{"formula": "amorphous Ge23Si8Te43Se26", "xc": "ML-r²SCAN+D3", "remark": "a learned potential made the glass", "estimated gap without tail states [eV]": 1.16}
{"formula": "BaCu7F16", "sg": "P-421m", "xc": "ML-DFT (r2SCAN)", "remark": "without LO-TO splitting", "maximum zone-center phonon frequency (no LO-TO splitting) [cm^-1]": 553}